Estimated by a model fitted to DFT

estimated r²SCAN+rVV10 run on cubic LaB6(111)/hexagonal Nb2GaC(0001) junction finished: work of separation W_sep = 3.34 J m⁻²
estimated r²SCAN+rVV10 run on I4/m Hf5Te4(100) on P-3m1 PdTe2(0001) finished: work of separation W_sep = 0.72 J m⁻²
estimated r²SCAN+rVV10 run on fcc Cu(100)/rhombohedral RbLaO2(0001) junction (remark: this method failed a lab check: work of separation) finished: work of separation W_sep = 0.47 J m⁻²
estimated r²SCAN+rVV10 run on orthorhombic perovskite YScO3(100)/cubic KBr(110) junction finished: work of separation W_sep = 0.56 J m⁻²
estimated r²SCAN+rVV10 run on post-perovskite CaPtO3(001)/cubic BeSe(110) junction finished: work of separation W_sep = 0.98 J m⁻²
estimated r²SCAN+rVV10 run on tetragonal Zn3P2(001)/tetragonal Bi2OS2(001) junction finished: work of separation W_sep = 0.74 J m⁻²
estimated r²SCAN+rVV10 run on hexagonal close-packed Lu(10-11)/cubic MgPd(110) junction finished: work of separation W_sep = 2.64 J m⁻²
estimated r²SCAN+rVV10 run on TaN(10-11) [P-62m]/orthorhombic PrScO3(100) junction (remark: this method failed a lab check: work of separation) finished: work of separation W_sep = 2.14 J m⁻²
estimated r²SCAN+rVV10 run on P63/mmc V2AlC(0001) on Pbcn V2C(110) finished: work of separation W_sep = 4.91 J m⁻²
estimated r²SCAN+rVV10 run on FeSi-type PdGa(111)/orthorhombic SrGa2Te4(010) junction (remark: this method failed a lab check: work of separation) finished: work of separation W_sep = 1.11 J m⁻²
estimated r²SCAN+rVV10 run on hexagonal SrPd5(11-21)/tetragonal Nb3Si2(110) junction finished: work of separation W_sep = 4.04 J m⁻²
estimated r²SCAN+rVV10 run on B1 TbTe(100)/rhombohedral RbNdSe2(0001) junction (remark: this method failed a lab check: work of separation) finished: work of separation W_sep = 0.26 J m⁻²
estimated r²SCAN+rVV10 run on hexagonal close-packed Os(10-10)/monoclinic XeF3(11-1) junction (remark: this method failed a lab check: work of separation) finished: work of separation W_sep = 3.8 J m⁻²
estimated r²SCAN+rVV10 run on I4/mcm Ta2Ni(110) on Pnma ThSe2(101) (remark: this method failed a lab check: work of separation) finished: work of separation W_sep = 2.38 J m⁻²
estimated r²SCAN+rVV10 run on P-6m2 LiPd(0001) on P6/mmm FeSn(0001) finished: work of separation W_sep = 3.17 J m⁻²
estimated r²SCAN+rVV10 run on B1 NdTe(100)/tetragonal NbTe4(110) junction finished: work of separation W_sep = 0.88 J m⁻²
estimated r²SCAN+rVV10 run on body-centered cubic Nb(100)/cubic HfC(100) junction finished: work of separation W_sep = 4.5 J m⁻²
estimated r²SCAN+rVV10 run on tetragonal Sn(100)/orthorhombic TlF3(010) junction (remark: this method failed a lab check: work of separation) finished: work of separation W_sep = 2.45 J m⁻²
estimated r²SCAN+rVV10 run on rhombohedral RbLuO2(10-14)/trigonal La2O3(0001) junction finished: work of separation W_sep = 0.97 J m⁻²
estimated r²SCAN+rVV10 run on cubic CoSi2(110)/monoclinic Ni3Sn4(001) junction finished: work of separation W_sep = 2.66 J m⁻²
estimated r²SCAN+rVV10 run on hexagonal Hf(10-11)/tetragonal TiAlN2(110) [rock salt (100)] junction finished: work of separation W_sep = 3.4 J m⁻²
estimated r²SCAN+rVV10 run on P-6m2 WC(10-11) on Pm-3m TiIr3(110) finished: work of separation W_sep = 5.99 J m⁻²
estimated r²SCAN+rVV10 run on monoclinic TaAs2(10-1)/SiO2(101) [I-42d] junction (remark: this method failed a lab check: work of separation) finished: work of separation W_sep = 1.51 J m⁻²
estimated r²SCAN+rVV10 run on hexagonal Sm(0001)/monoclinic MoTe2(001) junction finished: work of separation W_sep = 1.96 J m⁻²
estimated r²SCAN+rVV10 run on ferroelectric orthorhombic HfO2(100)/orthorhombic Ca2Ge(001) junction finished: work of separation W_sep = 1.28 J m⁻²
estimated r²SCAN+rVV10 run on La(111) on TaSi2(0001) (C40 structure) (remark: this method has passed no lab check, and failed one on pairs that react) finished: work of separation W_sep = 3 J m⁻²
estimated r²SCAN+rVV10 run on Cr(110) on NaF(110) (rock salt structure) (remark: this method failed a lab check: a work of adhesion's change between two substrates) finished: work of separation W_sep = 0.83 J m⁻²
estimated r²SCAN+rVV10 run on monoclinic TaS3(10-2)/tetragonal Sn(101) junction finished: work of separation W_sep = 0.34 J m⁻²
estimated r²SCAN+rVV10 run on tetragonal Y2BiO2(101)/hexagonal ZrB2(11-20) junction finished: work of separation W_sep = 1.79 J m⁻²
estimated r²SCAN+rVV10 run on hexagonal Sc5Ge3(10-10)/hexagonal Re(0001) junction finished: work of separation W_sep = 3.88 J m⁻²
estimated r²SCAN+rVV10 run on trigonal Sc2C(10-10)/anosovite-type Ta3N5(110) junction (remark: this method failed a lab check: work of separation) finished: work of separation W_sep = 4 J m⁻²
estimated r²SCAN+rVV10 run on orthorhombic MoGe2(100)/tetragonal Zr2Si(101) junction finished: work of separation W_sep = 3.59 J m⁻²